# A fitted model's guesses for real and hypothetical materials

Within ML-r2SCAN+rVV10 with HSE06 band edges, the tetragonal Ba2PbO4 (001)/tetragonal SnO2 (100) interface is found to have an Ev(Ba2PbO4) - Ev(SnO2) of 2.25 eV.

the hexagonal BaNiO3 (10-10)/monoclinic BiVO4 (010) interface was studied in ML-r2SCAN+rVV10 with HSE06 band edges, where its Ev(BaNiO3) - Ev(BiVO4) equals 0.28 eV.

the rhombohedral Sb2Te2Se (0001)/trigonal CaCd2Sb2 (10-11) interface was studied in ML-r2SCAN+rVV10 with HSE06 band edges, where its Ev(Sb2Te2Se) - Ev(CaCd2Sb2) equals -0.75 eV.

Within ML-r2SCAN+rVV10 with HSE06 band edges, the orthorhombic Ag2SO4 (011)/hexagonal Al5C3N (0001) interface is found to have an Ev(Ag2SO4) - Ev(Al5C3N) of -1.80 eV.

Fm-3m NaI(100) on F-43m AlAs(100), fit 2 was studied in ML-r2SCAN+rVV10 with HSE06 band edges, where its Ev(NaI) - Ev(AlAs) equals -1.77 eV.

the tetragonal ThOS (001)/orthorhombic BaCO3 (101) interface was studied in ML-r2SCAN+rVV10 with HSE06 band edges, where its Ev(ThOS) - Ev(BaCO3) equals 0.95 eV.

the tetragonal ZnF2 (101)/monoclinic SnNb2O6 (100) interface was studied in ML-r2SCAN+rVV10 with HSE06 band edges, where its Ev(ZnF2) - Ev(SnNb2O6) equals -3.67 eV.

Within ML-r2SCAN+rVV10 with HSE06 band edges, the tetragonal GdVO4 (110)/orthorhombic OsSb2 (110) interface, fit 3 (remark: 4f levels left out) is found to have an Ev(GdVO4) - Ev(OsSb2) of -3.31 eV.

the orthorhombic Zn2PN3 (100)/trigonal SiO2 (10-11) interface, fit 2 was studied in ML-r2SCAN+rVV10 with HSE06 band edges, where its Ev(Zn2PN3) - Ev(SiO2) equals 2.38 eV.

Cmcm InBr(010) on F-43m SiC(100), fit 2 was studied in ML-r2SCAN+rVV10 with HSE06 band edges, where its Ev(InBr) - Ev(SiC) equals 1.02 eV.

Within ML-r2SCAN+rVV10 with HSE06 band edges, the orthorhombic SiB3 (110)/cubic BeS (110) interface, fit 3 is found to have an Ev(SiB3) - Ev(BeS) of 1.46 eV.

P21/c La2SiO5(10-1) on I4/mmm Ca4P2O(110) was studied in ML-r2SCAN+rVV10 with HSE06 band edges, where its Ev(La2SiO5) - Ev(Ca4P2O) equals -3.65 eV.

the orthorhombic SiSe2 (100)/tetragonal AgAlTe2 (110) interface was studied in ML-r2SCAN+rVV10 with HSE06 band edges, where its Ev(SiSe2) - Ev(AgAlTe2) equals -0.97 eV.

the tetragonal AgInSe2 (110)/monoclinic HgCdO2 (11-1) interface was studied in ML-r2SCAN+rVV10 with HSE06 band edges, where its Ev(AgInSe2) - Ev(HgCdO2) equals 1.09 eV.

the trigonal Te (10-10)/cubic InP (110) interface was studied in ML-r2SCAN+rVV10 with HSE06 band edges, where its Ev(Te) - Ev(InP) equals 0.76 eV.

Within ML-r2SCAN+rVV10 with HSE06 band edges, the rhombohedral B6As (10-11)/rhombohedral GeSb2Te4 (0001) interface is found to have an Ev(B6As) - Ev(GeSb2Te4) of -1.76 eV.